Values estimated by a neural network for possibly hypothetical materials.

[ML-DFT-r2SCAN] Si(111)/PdSb interface: specific interfacial energy = 0.3 J/m^2
[ML-DFT-r2SCAN] Ta2Co on InAlAs2(001): specific interfacial energy = 0.8 J/m^2
[ML-DFT-r2SCAN] 4H-SiC(0001)/TiGe2 interface: specific interfacial energy = 1.6 J/m^2
[ML-DFT-r2SCAN] GaSb(100)/LaB6 interface: specific interfacial energy = 1.1 J/m^2
[ML-DFT-r2SCAN] ZnSe(001)/ScGe interface: specific interfacial energy = -0.8 J/m^2
[ML-DFT-r2SCAN] ZnO(0001)/ZrIr3 interface: specific interfacial energy = -0.6 J/m^2
[ML-DFT-r2SCAN] AlN(000-1)/TiPdGe interface: specific interfacial energy = 1.8 J/m^2
[ML-DFT-r2SCAN] V3Sb on Ga2AsSb(001): specific interfacial energy = 0.9 J/m^2
[ML-DFT-r2SCAN] GaP(100)/YIr2 interface: specific interfacial energy = 0.3 J/m^2
[ML-DFT-r2SCAN] Ge(111)/Eu interface: specific interfacial energy = -2.1 J/m^2
[ML-DFT-r2SCAN] InGaAs2(110)/La3Te4 interface: specific interfacial energy = 0.4 J/m^2
[ML-DFT-r2SCAN] ZnS(001)/TiNi2Ga interface: specific interfacial energy = 0.4 J/m^2